ML estimates for materials that may not exist (not simulated directly)

When a-Zr–La–Hf–O–N (14 at.% Zr, 13.6 at.% La, 10.2 at.% Hf, 49.2 at.% O and 13.1 at.% N) is calculated with ML-r²SCAN with HSE06's shift (remark: a learned potential made the glass; this method failed a lab check), the predicted Tauc gap is 3.66 eV.

We ran ML-r²SCAN with HSE06's shift on a-MgTeSe (atomic ratio Mg:Te:Se = 30:14:56) (remark: a learned potential made the glass; this method failed a lab check) and found that its predicted Tauc gap is 1.71 eV.